## orthorhombic RbY2InAgAuSe7 (No. 36)
ML-r2SCAN+rVV10 results
formation energy from the elements: -1.18 eV per atom

## orthorhombic Sr4AuZn3 (No. 25)
ML-r²SCAN results
formation energy from the elements: -0.35 eV per atom

## Li6Si3B4Pb3S12O6 (P-1)
ML-r²SCAN results
formation energy from the elements: -1.52 eV per atom

## orthorhombic Nb3V2Ru (No. 65)
ML-r²SCAN results
formation energy from the elements: -0.16 eV per atom

## orthorhombic Pd5Pt6In (No. 71)
ML-r²SCAN results
formation energy from the elements: -0.17 eV per atom

## C12H12Cl2N4O4Ti (Cc)
ML-r2SCAN+rVV10 results
formation energy from the elements: -0.47 eV per atom

## monoclinic La3PrPa3Ge2Si11 (No. 6)
ML-r²SCAN results
formation energy from the elements: -0.62 eV per atom

## Ga3Bi3Sb6Au2 (C2/m)
ML-r²SCAN results
formation energy from the elements: -0.02 eV per atom

## Mg2PtAu4 (I4/mmm)
ML-r²SCAN results
formation energy from the elements: -0.45 eV per atom

## BaCa7Zn3Hg6F34 (Cmmm)
ML-r²SCAN results
formation energy from the elements: -3.03 eV per atom

## Y4CuS3 (Cmmm)
ML-r²SCAN results
formation energy from the elements: -1.75 eV per atom

## monoclinic CdGe2Bi2 (No. 11)
ML-r2SCAN+rVV10 results
formation energy from the elements: 0.12 eV per atom

## Cs4Rb2V2CuF18 (P-1)
ML-r²SCAN results
formation energy from the elements: -2.98 eV per atom

## rhombohedral LaRu2PdGa4 (No. 166)
ML-r²SCAN results
formation energy from the elements: -0.53 eV per atom

## MgIr5Ge4 (P4/mmm)
ML-r²SCAN results
formation energy from the elements: -0.25 eV per atom

## tetragonal HfPt2Zn4 (No. 139)
ML-r²SCAN results
formation energy from the elements: -0.54 eV per atom